Estimated by a model fitted to DFT

We ran ML-r²SCAN+rVV10 on P42/mnm Ti2N(111) on Cmcm YGe3(010) and found that its W_sep is 3.6 J/m^2.
When P-6m2 NbN(10-10) on F-43m SiC(100) is calculated with ML-r²SCAN+rVV10 (remark: this method failed a lab check: work of separation), the W_sep is 2.5 J/m^2.